Formula  Symmetry  System  Method  Depth ΔE of the deepest defect level from the closer of E_c and E_v [eV]
zirconium(IV) oxide  Pca21  nitrogen incorporated on the oxygen sublattice (N_{O})  ML-r2SCAN, against HSE06's band edges  2.22